Q: What does ML-r2SCAN give for Cu2GaSe4Tl [No. 82]?
A: The ΔHf is -0.42 eV atom⁻¹.

Task: estimate the ML-r2SCAN result for CsHoP2O7 [I41/amd].
Answer: total (electronic + ionic) dielectric constant 7.8